{"formula": "triclinic Mg₂Ca₃Si₂Te₆O₂₁", "sg": "P1", "xc": "ML-r2SCAN shifted to the HSE06 gap", "α at 589 nm (direct transitions only) [per μm]": 0}